ML estimates:

## triclinic Ge4SeS3 (space group #2), N_S defect
ML-DFT-HSE06 results
remark: further charges may be stable
(0/-) thermodynamic transition level above the valence band edge: 0.20 eV